| crystal | symmetry | case | method | remark | result |
|---|---|---|---|---|---|
| Ca8PbSn3O16 | P2/m | - | ML-r2SCAN | - | incompressibility 125 GPa |
| I4 Mg5 O18 Te1 | P2_1 | (001) face, from the bulk band edges | ML-HSE06 | - | VBM depth below vacuum 8.52 eV |
| Nb3 Pt25 | P2/m | - | ML-r2SCAN | - | formation enthalpy -0.35 eV atom⁻¹ |
| GaIr2 | Pnma | - | ML-r2SCAN | - | ω_p 3.42 eV |
| TaIr3 on c-BN(110) | - | - | ML-r2SCAN with HSE06 band edges | this method failed a lab check | electron injection barrier 3.18 eV |
| Si1 Te4 Y2 | R-3m | interchange of one Si atom and one Te atom, charge: 0 | ML-r2SCAN+rVV10 | - | energy required to interchange two atoms on nearby lattice sites 2.37 eV |
| HfMoC2 | Pnma | (210) surface | ML-r2SCAN | - | electron work function 3.96 eV |
| CsCeCl5 | C2/c | - | ML-r2SCAN+rVV10 | - | hole eff. mass 5.5 m0 |
| a-Sc21.4Hf15.5O63.1 | - | - | ML-r2SCAN+rVV10 | a learned potential made the glass | per-atom formation energy -3.77 eV atom⁻¹ |
| Ba3Sc2O6 | I4/mmm | (110) surface, from the bulk band edges | ML-r2SCAN | - | VBM depth below vacuum 4.16 eV |
| ordered Cu3Ta0.5Nb0.5Se4 | P1 | - | ML-r2SCAN | - | r2SCAN electronic dielectric constant 7.08 |
| Si3O4 | P42/mbc | O vacancy | ML-HSE06 | further charges may be stable | (+1/0) defect level above the top of the valence band 1.24 eV |
| Ti15MoS32 | R-3m | S and Mo on each other's sites, charge: 0 | ML-r2SCAN | - | energy required to interchange two atoms on nearby lattice sites 3.34 eV |
| Br12 Cd3 Cs2 I2 Sr1 | P2_1 | - | ML-r2SCAN+rVV10 | - | electron effective mass 2.65 m0 |
| LaAlO3–PbTiO3 heterointerface grown on LaAl0.5Ga0.5O3(001) | - | - | an ML model of a dielectric-dependent hybrid + spin-orbit coupling | this method failed a lab check | valence-band edge of LaAlO3 above that of PbTiO3 -1.33 eV |
| film of NiSb on InAlP2(001) | - | - | ML-r2SCAN | - | interfacial energy γ 0.85 J/m^2 |